{"formula": "TiV2O6", "sg": "Cm", "xc": "ML-r²SCAN+U and HSE06", "highest thickness-shear piezoelectric coupling K² [%]": 7.4}
{"formula": "Cd4 Cs1 Se2 Te4 Tl1", "sg": "P3m1, #156", "xc": "ML-r²SCAN+rVV10 and r²SCAN", "highest thickness-shear piezoelectric coupling K² [%]": 1.6}
{"formula": "Bi2 Sb2 Se9 Sr1", "sg": "Cmc2₁, #36", "xc": "ML-r²SCAN", "highest thickness-shear piezoelectric coupling K² [%]": 4.2}
{"formula": "B(H2PO4)3", "sg": "R3c", "xc": "ML-r²SCAN", "highest thickness-shear piezoelectric coupling K² [%]": 3.3}
{"formula": "Ba1 Bi2 O1 Sr3", "sg": "I4mm, #107", "xc": "ML-r²SCAN+rVV10 and r²SCAN", "highest thickness-shear piezoelectric coupling K² [%]": 7.7}
{"formula": "CuAlBi2S6", "sg": "F222", "xc": "ML-r²SCAN+rVV10 and r²SCAN", "highest thickness-shear piezoelectric coupling K² [%]": 7.8}
{"formula": "AgAlGeTe4", "sg": "I-4", "xc": "ML-r²SCAN+rVV10 and r²SCAN", "highest thickness-shear piezoelectric coupling K² [%]": 0.6}
{"formula": "Ca4Te2As2Se", "sg": "I-42d", "xc": "ML-r²SCAN", "highest thickness-shear piezoelectric coupling K² [%]": 0.9}